PdSi/HfO2, with 4.5 interfacial O atoms per nm² by ML-DFT-r2SCAN (remark: a learned potential made the glass; this method failed a lab check) -> effective work function of the metal on the dielectric 4.23 eV
Ta3V/SiO2 by ML-DFT-r2SCAN (remark: a learned potential made the glass; this method failed a lab check) -> effective work function of the metal on the dielectric 4.01 eV
Si3In/SiO2 by ML-DFT-r2SCAN (remark: a learned potential made the glass; this method failed a lab check) -> effective work function of the metal on the dielectric 4.05 eV
Ti3Pt/SiO2 by ML-DFT-r2SCAN (remark: a learned potential made the glass; this method failed a lab check) -> effective work function of the metal on the dielectric 3.82 eV
Pd3Zr/HfSiO4 by ML-DFT-r2SCAN (remark: a learned potential made the glass; this method failed a lab check) -> effective work function of the metal on the dielectric 4.43 eV
NiNb on amorphous SiO2 by ML-DFT-r2SCAN (remark: a learned potential made the glass; this method failed a lab check) -> effective work function of the metal on the dielectric 4.11 eV
MoOs/HfO2, with 2 interfacial O atoms per nm² by ML-DFT-r2SCAN (remark: a learned potential made the glass; this method failed a lab check) -> effective work function of the metal on the dielectric 4.30 eV
crystalline W3Ti/HfO2, with 2 interfacial O atoms per nm² by ML-DFT-r2SCAN (remark: a learned potential made the glass; this method failed a lab check) -> effective work function of the metal on the dielectric 3.93 eV
crystalline RhW/ZrO2 by ML-DFT-r2SCAN (remark: a learned potential made the glass; this method failed a lab check) -> effective work function of the metal on the dielectric 4.23 eV
TaHf/HfO2 by ML-DFT-r2SCAN (remark: a learned potential made the glass; this method failed a lab check) -> effective work function of the metal on the dielectric 3.56 eV
crystalline V3Zr/HfO2, with 7 interfacial O atoms per nm² by ML-DFT-r2SCAN (remark: a learned potential made the glass; this method failed a lab check) -> effective work function of the metal on the dielectric 3.59 eV
Ti3Y/Al2O3 by ML-DFT-r2SCAN (remark: a learned potential made the glass; this method failed a lab check) -> effective work function of the metal on the dielectric 3.45 eV
crystalline Bi3In/ZrO2, with 7 interfacial O atoms per nm² by ML-DFT-r2SCAN (remark: a learned potential made the glass; this method failed a lab check) -> effective work function of the metal on the dielectric 4.93 eV
largely disordered Pt3Sr/ZrO2, with 2 interfacial O atoms per nm² by ML-DFT-r2SCAN (remark: a learned potential made the glass; this method failed a lab check) -> effective work function of the metal on the dielectric 4.51 eV
crystalline CrAl/HfO2 by ML-DFT-r2SCAN (remark: a learned potential made the glass; this method failed a lab check) -> effective work function of the metal on the dielectric 3.65 eV
Cr3Nb on amorphous ZrO2 by ML-DFT-r2SCAN (remark: a learned potential made the glass; this method failed a lab check) -> effective work function of the metal on the dielectric 4.01 eV
largely disordered BaTa/Al2O3 by ML-DFT-r2SCAN (remark: a learned potential made the glass; this method failed a lab check) -> effective work function of the metal on the dielectric 3.08 eV
largely disordered IrTi/Al2O3 by ML-DFT-r2SCAN (remark: a learned potential made the glass; this method failed a lab check) -> effective work function of the metal on the dielectric 4.13 eV
crystalline Zr3Be on amorphous HfO2 with 7 O/nm² between them by ML-DFT-r2SCAN (remark: a learned potential made the glass; this method failed a lab check) -> effective work function of the metal on the dielectric 3.52 eV
Mo3Sr on amorphous Al2O3 by ML-DFT-r2SCAN (remark: a learned potential made the glass; this method failed a lab check) -> effective work function of the metal on the dielectric 3.30 eV
Co3In/ZrO2 by ML-DFT-r2SCAN (remark: a learned potential made the glass; this method failed a lab check) -> effective work function of the metal on the dielectric 4.11 eV
Cu/HfSiO4 by ML-DFT-r2SCAN (remark: a learned potential made the glass; this method failed a lab check) -> effective work function of the metal on the dielectric 4.27 eV
Ag3Ru/HfO2 by ML-DFT-r2SCAN (remark: a learned potential made the glass; this method failed a lab check) -> effective work function of the metal on the dielectric 4.12 eV
crystalline Al3V/HfO2, with 7 interfacial O atoms per nm² by ML-DFT-r2SCAN (remark: a learned potential made the glass; this method failed a lab check) -> effective work function of the metal on the dielectric 3.53 eV
PtTa/ZrO2 by ML-DFT-r2SCAN (remark: a learned potential made the glass; this method failed a lab check) -> effective work function of the metal on the dielectric 4.14 eV
Ru3Si/HfO2 by ML-DFT-r2SCAN (remark: a learned potential made the glass; this method failed a lab check) -> effective work function of the metal on the dielectric 4.34 eV
Ir3Mo/SiO2 by ML-DFT-r2SCAN (remark: a learned potential made the glass; this method failed a lab check) -> effective work function of the metal on the dielectric 4.67 eV
crystalline ScCdC2/ZrO2, with 2 interfacial O atoms per nm² by ML-DFT-r2SCAN (remark: a learned potential made the glass; this method failed a lab check) -> effective work function of the metal on the dielectric 3.58 eV
Ca on amorphous SiO2 by ML-DFT-r2SCAN (remark: a learned potential made the glass; this method failed a lab check) -> effective work function of the metal on the dielectric 2.97 eV
InTc/Al2O3 by ML-DFT-r2SCAN (remark: a learned potential made the glass; this method failed a lab check) -> effective work function of the metal on the dielectric 4.09 eV
crystalline TiMo on amorphous ZrO2 with 2 O/nm² between them by ML-DFT-r2SCAN (remark: a learned potential made the glass; this method failed a lab check) -> effective work function of the metal on the dielectric 3.68 eV
crystalline W3YC4/ZrO2, with 4.5 interfacial O atoms per nm² by ML-DFT-r2SCAN (remark: a learned potential made the glass; this method failed a lab check) -> effective work function of the metal on the dielectric 3.81 eV